Machine-learning estimates, not calculations

Fm-3m Cu(100) on Pm-3m LaAlO3(100) by surrogate r²SCAN+rVV10 (remark: this method failed a lab check: work of separation) → work of separation 1.3 J/m²
cubic tantalum nitride (100) grown on tetragonal molybdenum disilicide (110) by surrogate r²SCAN+rVV10 → work of separation 3 J/m²
hexagonal PtSn (101̄0) grown on monoclinic Bi₂In₄S₉ (100) by surrogate r²SCAN+rVV10 (remark: this method failed a lab check: work of separation) → work of separation 0.5 J/m²
hexagonal samarium (0001) grown on trigonal BaMg₂Bi₂ (101̄1) by surrogate r²SCAN+rVV10 (remark: this method failed a lab check: work of separation) → work of separation 1.2 J/m²
cubic MgAu (110) grown on cubic lanthanum dihydride (110) by surrogate r²SCAN+rVV10 → work of separation 1.3 J/m²
hexagonal zinc oxide (101̄0) grown on orthorhombic thallium fluoride (100) by surrogate r²SCAN+rVV10 → work of separation 0.5 J/m²
cubic Laves phase PrPt₂ (110) grown on orthorhombic Ag₅SbS₄ (010) by surrogate r²SCAN+rVV10 (remark: this method failed a lab check: work of separation) → work of separation 2.1 J/m²
P4/nmm LaOBr(001) on F-43m TiCoSb(100) by surrogate r²SCAN+rVV10 → work of separation 0.9 J/m²
hexagonal manganese arsenide (101̄0) grown on tetragonal niobium arsenide (001) by surrogate r²SCAN+rVV10 → work of separation 2.8 J/m²
tetragonal hafnium dihydride (101) grown on hexagonal Ti₂AlC (0001) by surrogate r²SCAN+rVV10 → work of separation 3.3 J/m²
marcasite-type copper diselenide (101) grown on orthorhombic barium cerate (010) by surrogate r²SCAN+rVV10 (remark: this method failed a lab check: work of separation) → work of separation 0.8 J/m²
rutile iridium oxide (110) grown on tetragonal lead chlorofluoride (001) by surrogate r²SCAN+rVV10 (remark: this method failed a lab check: work of separation) → work of separation 0.8 J/m²